Predictions of a model fitted to DFT for possibly hypothetical materials (not first-principles results):

With ML-r2SCAN meta-GGA, we obtain for Ag2RuF6 (No. 12) a shear modulus of 10.2 GPa.
With ML-r2SCAN meta-GGA, we obtain for Ga2TiS5 (No. 62) a shear modulus of 19.8 GPa.
With ML-r2SCAN+rVV10, we obtain for TiMn12InBi3As7 (No. 12) a shear modulus of 28.4 GPa.
With ML-r2SCAN meta-GGA, we obtain for MnPt6In (No. 123) a shear modulus of 73 GPa.